Fm-3m RbCl(100) on P-3m1 Tm2O2S(0001), fit 2 was studied in ML-r2SCAN+rVV10 with HSE06 band edges (remark: 4f levels left out), where its valence offset (film less substrate) equals -2.05 eV.
Ge(110) (Fd3̄m) covered by Ge₄As₂Te₇(0001) (R3̄m), coincidence cell 3 was studied in ML-r2SCAN+rVV10 with HSE06 band edges, where its valence offset (film less substrate) equals -0.03 eV.
P-3m1 ThCu2P2(0001) on I-42d CuAlS2(101) was studied in ML-r2SCAN+rVV10 with HSE06 band edges, where its valence offset (film less substrate) equals 1.01 eV.
F-43m GaN(100) on Fm-3m NaBr(100) was studied in ML-r2SCAN+rVV10 with HSE06 band edges, where its valence offset (film less substrate) equals 1.71 eV.